# A fitted model's guesses for known or invented materials

ML-DFT (r2SCAN) run on Mg2NiRhP2 (Ibam), (010) surface finished: work function Φ = 3.4 eV
ML-DFT (r2SCAN) run on Nb₁₅Zn₆Cr₅Au₄C₅ (Fd3̄m) finished: bulk modulus K = 184 GPa